Surrogate-model predictions

Within ML-predicted r2SCAN+rVV10, tetragonal Fe2B (101) deposited on rock-salt CdO (100) (remark: this method failed a lab check: work of separation) is found to have a work of separation of 1.76 J/m². monoclinic Ta2Se3 (10-1) deposited on cubic SrF2 (110) was studied in ML-predicted r2SCAN+rVV10 (remark: this method failed a lab check: work of separation), where its work of separation equals 0.29 J/m². Ca (111) deposited on SrHfO3 (001) (orthorhombic perovskite structure) was studied in ML-predicted r2SCAN+rVV10 (remark: this method failed a lab check: a work of adhesion's change between two substrates), where its work of separation equals 1.39 J/m². Within ML-predicted r2SCAN+rVV10, Sb (0001) deposited on V-terminated V3Si (111) (A15 structure) (remark: this method has passed no lab check, and failed one on pairs that react) is found to have a work of separation of 2.57 J/m². Within ML-predicted r2SCAN+rVV10, Rh(111) on SiC(10−10) (4H structure) (remark: this method failed its lab check) is found to have a work of separation of 3.79 J/m². Within ML-predicted r2SCAN+rVV10, fcc Pb (100) deposited on orthorhombic V6Si5 (010) is found to have a work of separation of 1.81 J/m². cubic ScAl3 (111) deposited on trigonal Ti2O (0001) was studied in ML-predicted r2SCAN+rVV10, where its work of separation equals 3.86 J/m². Within ML-predicted r2SCAN+rVV10, C15 YRh2 (100) deposited on ferroelectric orthorhombic ZrO2 (100) (remark: this method failed a lab check: work of separation) is found to have a work of separation of 2.2 J/m². Within ML-predicted r2SCAN+rVV10, cubic ScSb (100) deposited on cubic AcH2 (111) is found to have a work of separation of 1.21 J/m². P63/mmc PdTe(10-11) on Pnma TlAgTe(100) was studied in ML-predicted r2SCAN+rVV10 (remark: this method failed a lab check: work of separation), where its work of separation equals 0.65 J/m². P63/mmc Ti3AlC2(0001) on Cmc21 ZrGeTe4(010) was studied in ML-predicted r2SCAN+rVV10 (remark: this method failed a lab check: work of separation), where its work of separation equals 2.5 J/m². Within ML-predicted r2SCAN+rVV10, cubic Mo3Ge (100) deposited on cubic SrTl (111) is found to have a work of separation of 2.11 J/m².